# Surrogate-model predictions (not calculations)

CsCl-type YbIn(100) on top of tetragonal PtS(101)
functional: ML-r2SCAN+rVV10 with HSE06 band edges
remark: this method failed a lab check
Φ$_{Bn}$: 0.7 eV

orthorhombic perovskite SrRuO$_{3}$(010) on top of cuprite Cu$_{2}$O(110)
functional: ML-r2SCAN+rVV10 with HSE06 band edges
remark: this method failed a lab check
Φ$_{Bn}$: 0.9 eV

fcc Au(110) on top of cubic ZnGa$_{2}$O$_{4}$(100)
functional: ML-r2SCAN+rVV10 with HSE06 band edges
remark: this method failed a lab check
Φ$_{Bn}$: 0.9 eV

hexagonal VB$_{2}$(10$\bar{1}$2) on top of tetragonal LaOBr(001)
functional: ML-r2SCAN+rVV10 with HSE06 band edges
remark: this method failed a lab check
Φ$_{Bn}$: 1.0 eV

Fm-3m TaN(100) on P21/c TaON(11-1)
functional: ML-r2SCAN+rVV10 with HSE06 band edges
remark: this method failed a lab check
Φ$_{Bn}$: 0.4 eV

L10 NbIr(101) on top of hexagonal MoTe$_{2}$(0001)
functional: ML-r2SCAN+rVV10 with HSE06 band edges
remark: this method failed a lab check
Φ$_{Bn}$: 0.4 eV

cubic ZrN(100) on top of cubic Y$_{2}$Ti$_{2}$O$_{7}$(100)
functional: ML-r2SCAN+rVV10 with HSE06 band edges
remark: this method failed a lab check
Φ$_{Bn}$: 0.5 eV

Im-3m Nb(110) on P-4m2 Si3Ge(210) [diamond structure (310)]
functional: ML-r2SCAN+rVV10 with HSE06 band edges
remark: this method failed a lab check
Φ$_{Bn}$: 0.4 eV

B2 HoRh(100) on top of layered LiNbO$_{2}$(0001)
functional: ML-r2SCAN+rVV10 with HSE06 band edges
remark: this method failed a lab check; 4f levels left out
Φ$_{Bn}$: 1.8 eV

hexagonal WC(10$\bar{1}$0) on top of SnSe(010) (Cmcm)
functional: ML-r2SCAN+rVV10 with HSE06 band edges
remark: this method failed a lab check
Φ$_{Bn}$: 0.3 eV

β-MoTe$_{2}$(001) on top of monoclinic Ga$_{2}$Se$_{3}$(010)
functional: ML-r2SCAN+rVV10 with HSE06 band edges
remark: this method failed a lab check
Φ$_{Bn}$: 1.3 eV

cubic CoSi(110) on top of anti-Ruddlesden-Popper Ca$_{4}$P$_{2}$O(001)
functional: ML-r2SCAN+rVV10 with HSE06 band edges
remark: this method failed a lab check
Φ$_{Bn}$: 0.7 eV

hexagonal Sr(0001) on top of rhombohedral Al$_{2}$O$_{3}$(0001)
functional: ML-r2SCAN+rVV10 with HSE06 band edges
remark: this method failed a lab check
Φ$_{Bn}$: 2.8 eV

cubic NiAl(110) on top of tetragonal BaSrTi$_{2}$O$_{6}$(100) [perovskite (110)]
functional: ML-r2SCAN+rVV10 with HSE06 band edges
remark: this method failed a lab check
Φ$_{Bn}$: 0.1 eV

hexagonal HfB$_{2}$(10$\bar{1}$1) on top of hexagonal CaP(10$\bar{1}$0)
functional: ML-r2SCAN+rVV10 with HSE06 band edges
remark: this method failed a lab check
Φ$_{Bn}$: 0.3 eV

TiSi$_{2}$(010) (Cmcm) on top of monoclinic ZnSiO$_{3}$(100)
functional: ML-r2SCAN+rVV10 with HSE06 band edges
remark: this method failed a lab check
Φ$_{Bn}$: 1.2 eV